Estimates, from a fitted model

Recall that the ML-estimated bulk modulus of Al₀.₆Fe₀.₄O₂H is 110 GPa.
Recall that the ML-estimated fundamental band gap of In₁.₄₅Ga₀.₅₅HgSe₄ is 1.5 electronvolts.
Recall that the ML-estimated fundamental band gap of Bi1 La1 O1 S1 Te1 is 0.35 electronvolts.
Recall that the ML-estimated α_L of Ba0.8Cu0.2 is 19.7 10⁻⁶/K.